At the ML-r2SCAN+rVV10 level, the NbS₂Br₂ bilayer (remark: this method failed a lab check) shows a reversible work of separation per unit interface area of 0.224 J m-2. According to ML-r2SCAN+rVV10 with HSE06 band edges, La(111) in contact with YVO₄(100) has a φ_Bn of 0.24 eV. According to ML-r²SCAN, LaP3O9 (C2221) has a high-frequency dielectric constant ε_∞ of 2.62. According to an ML model of the study of a defect (r2SCAN, against HSE06's band edges), a Biᵢ center in Bi2 O6 Sr1 (P-31m, no. 162) (remark: further charges may be stable) has a defect formation energy E_f (E_F at midgap, most favorable chemical potentials) of 0.34 eV. According to ML-r2SCAN+rVV10, ordered Sr₀.₅Ca₀.₅S (101) (P4/nmm, no. 129) has an IP of 4.92 eV. At the ML-r2SCANh level, Na3CoO3 (P-3) (remark: without LO-TO splitting) shows a highest Γ-point phonon frequency of 699 cm^-1. At the ML-r²SCAN level, Li3Cu6Ag3P4 (R-3m) (remark: without LO-TO splitting) shows a highest Γ-point phonon frequency of 417 cm^-1. According to ML-r2SCAN+U, MgVSiO4 (P4122) (at 300 K) has a lattice thermal conductivity κ_pure of isotopically pure material of 28.4 W/mK. According to ML-r²SCAN, Co₀.₆₄Ti₀.₂₂Si₀.₁₄ metallic glass (remark: a learned potential made the glass) has a density ρ of 7.25 g/cm3. According to ML-r2SCAN+rVV10, Br8 C6 N4 S1 (100) (C2/c, no. 15) has an IP of 6.45 eV. At the ML-r²SCAN level, Al3 B20 Ti7 (Pmmm, no. 47) shows a K_0 of 234 GPa. At the ML-r²SCAN level, Ba1 C1 F2 O3 Zn1 (P6₃/m, no. 176) shows an ε(0) of 9.9. At the ML-r2SCAN+U level, Ca3 Ga6 O11 (P-3m1, no. 164) shows a m_e* of 0.44 m₀. According to ML-r2SCAN and HSE06, cesium hexafluoroaurate(V) (I2₁3, no. 199) has an ε(0) of 4.28. According to ML-r²SCAN, Cd2 O4 Ti1 (010) (Pnma, no. 62) has an IP of 6.48 eV. At the ML-r²SCAN level, the a-HfO₂/BaTa interface (remark: a learned potential made the glass; this method failed a lab check) shows an effective workfunction Φ_eff of 3.26 eV. According to ML-r2SCAN+rVV10 with HSE06 band edges, Zr(0001) in contact with LaGaO₃(100) has a φ_Bn of 1.30 eV. According to ML-r2SCAN+rVV10, Si₁₂H₁₅C₆N₃O (P2₁, no. 4) has a hole effective mass m_h* of 6.6 m₀. At the ML-HSE06+SOC level, the interface of GaAs₁₋ₓPₓ (x = 0.0625) with In₀.₃₇₅Ga₀.₆₂₅As₀.₀₆₂₅P₀.₉₃₇₅ on a (001) GaAs₀.₇₅P₀.₂₅ substrate (remark: this method failed a lab check) shows a barrier height for holes going from GaAs₀.₉₃₇₅P₀.₀₆₂₅ to In₀.₃₇₅Ga₀.₆₂₅As₀.₀₆₂₅P₀.₉₃₇₅ of 0.42 eV. According to ML-r²SCAN, Ti3PbN (Cmcm) has a predicted band-gap energy of 0.00 eV. According to ML-r²SCAN, a-Ba₀.₄₃Si₀.₃₆B₀.₂₁O₁.₄₆₅ (remark: a learned potential made the glass) has a zero-frequency dielectric constant of 9.6. At the ML model of a dielectric-dependent hybrid+SOC level, the interface of PbTiO₃ with BiScO₃ on a (001) KTaO₃ substrate (remark: this method failed a lab check) shows a barrier height for holes going from PbTiO₃ to BiScO₃ of 0.22 eV. According to ML-HSE06, a V_{C} center in Ag1 C2 Cs1 (P4₂/mmc, no. 131) (remark: further charges may be stable) has a charge-state transition level (0/+) referenced to the VBM of 1.11 eV. According to ML-r²SCAN, ordered ZnBeSe₁.₅S₀.₅ (010) (C2, no. 5) has an energy of adsorption of OH (r²SCAN meta-GGA) of 0.80 eV.